Surrogate-model predictions

BeO (P6_3mc), O-vacancy-assisted migration of O-site P, wurtzite, q = -1; ML-DFT-HSE06; migration barrier: 5.29 eV
monoclinic HfO2, Y_Hf–Li_i; ML-estimated DFT-HSE06; binding energy (positive if they attract) (Y_Hf(-1) + Li_i(0) → Y_Hf–Li_i(-1)): 0.17 eV
HfSiO4 (I41/amd), As on Si's site next to Ge on Hf's site; ML-predicted DFT-HSE06; binding energy (positive if they attract) (As_Si(-1) + Ge_Hf(0) → As_Si–Ge_Hf(-1)): 0.74 eV
monoclinic ZrO2 (P2_1/c), Mo_Zr–F_i; ML-estimated DFT-HSE06; binding energy (positive if they attract) (Mo_Zr(+2) + F_i(-1) → Mo_Zr–F_i(+1)): 0.59 eV
rhombohedral LaAlO3 (R-3c), Fe on Al's site next to W on La's site; ML-predicted DFT-HSE06 (remark: shallow levels aren't counted); transition level above valence band (+4/+3): 0.49 eV
InGaZnO4 (P2/m), Li_Zn–Fe_i, an ordered alloy; surrogate DFT-HSE06; binding energy (positive if they attract) (between neutral defects): 3.04 eV
alpha-quartz SiO2 (P3_221), Y_Si–H_i; ML-DFT-HSE06; binding energy (positive if they attract) (between neutral defects): 5.91 eV
cubic Y2O3 (Ia-3), N on O's site next to Ti on Y's site; surrogate DFT-HSE06; binding energy (positive if they attract) (between neutral defects): 2.32 eV
zinc-blende GaAs (F-43m), Si_Ga–Cl_i; surrogate DFT-HSE06; binding energy (positive if they attract) (Fermi level at mid-gap): 0.54 eV
sinoite (Si2N2O), N_O–Te_N; ML-predicted DFT-HSE06; binding energy (positive if they attract) (between neutral defects): 4.06 eV
GaSb (F-43m), Sn_i migration, zinc-blende, q = +1; ML-estimated DFT-r2SCAN; migration barrier: 0.92 eV
alpha-Ge, Au_Ge–Ga_Ge; estimated DFT-HSE06; binding energy (positive if they attract) (Au_Ge(-1) + Ga_Ge(-1) → Au_Ge–Ga_Ge(-2)): 0.04 eV
molybdenite (MoS2) (P6_3/mmc), C_Mo–Mg_Mo; ML-DFT-HSE06 (remark: shallow levels aren't counted); transition level above valence band (-1/-2): 0.61 eV
zinc-blende ZnSe (F-43m), Mn_Zn–P_Zn; ML-predicted DFT-HSE06; binding energy (positive if they attract) (between neutral defects): 0.57 eV
C (Fd-3m), Bi_i migration, diamond-cubic, q = +1; ML-predicted DFT-r2SCAN; migration barrier: 6.03 eV
tetragonal GeO2, Ti_Ge–v_O; estimated DFT-HSE06 (remark: shallow levels aren't counted); transition level above valence band (+2/0): 2.64 eV
hexagonal La2O3 (P-3m1), Sb on La's site next to Sr on La's site; ML-estimated DFT-HSE06; binding energy (positive if they attract) (Sb_La(+2) + Sr_La(-1) → Sb_La–Sr_La(+1)): 0.42 eV
SiC (F-43m), S migration by the vacancy mechanism, 3C, on C's site, paired with a vacancy of C, charge -2; ML-estimated DFT-r2SCAN; migration barrier: 4.37 eV
ordered Hf0.5Zr0.5O2 (Pc), Al_Hf–v_O, an ordered alloy; ML-DFT-HSE06; binding energy (positive if they attract) (Al_Hf(-1) + v_O(0) → Al_Hf–v_O(-1)): 0.21 eV
theta-Al2O3 (C2/m), Sn_Al–v_Al; surrogate DFT-HSE06; binding energy (positive if they attract) (Sn_Al(+1) + v_Al(-3) → Sn_Al–v_Al(-2)): 1.64 eV
ZnO, La incorporated on the Zn sublattice next to K incorporated on the Zn sublattice; surrogate DFT-HSE06; binding energy (positive if they attract) (Fermi level at the valence band's top): 0.07 eV
BN (P63/mmc), Se migration by the interstitial mechanism, hexagonal, charge -2; ML-predicted DFT-r2SCAN; migration barrier: 0.51 eV
wurtzite GaN (P63mc), Cd on Ga's site next to N on Ga's site; surrogate DFT-HSE06; binding energy (positive if they attract) (Cd_Ga(-1) + N_Ga(0) → Cd_Ga–N_Ga(-1)): 0.5 eV
wurtzite AlN (P6_3mc), Cd_Al–Zn_Al; ML-predicted DFT-HSE06 (remark: shallow levels aren't counted); transition level above valence band (0/-1): 0.83 eV
beta-Ga2O3 (C2/m), Na_Ga–Ni_i; surrogate DFT-HSE06; binding energy (positive if they attract) (Fermi level at mid-gap): 2.38 eV
anatase (TiO2), Sn_Ti–N_i; ML-DFT-HSE06 (remark: shallow levels aren't counted); transition level above valence band (+2/+1): 2.24 eV
zinc-blende InP (F-43m), interstitial Cl next to interstitial In; ML-estimated DFT-HSE06; binding energy (positive if they attract) (Fermi level at the conduction band's bottom): 0.81 eV
ZnTe (F-43m), Mn_i migration, zinc-blende, q = +2; ML-DFT-r2SCAN; migration barrier: 0.61 eV
c-Si, Se_Si–Cu_i; ML-predicted DFT-HSE06 (remark: shallow levels aren't counted); transition level below conduction band (+1/0): 0.25 eV
β-Si3N4 (P63/m), As on Si's site next to P on Si's site; ML-predicted DFT-HSE06; binding energy (positive if they attract) (As_Si(-1) + P_Si(-1) → As_Si–P_Si(-2)): 0.46 eV
bixbyite In2O3 (Ia-3), interstitial Cu next to interstitial O; ML-DFT-HSE06; binding energy (positive if they attract) (Fermi level at mid-gap): 0.45 eV
zircon (ZrSiO4), v_Zr–Be_i; ML-DFT-HSE06 (remark: shallow levels aren't counted); transition level above valence band (+2/0): 0.7 eV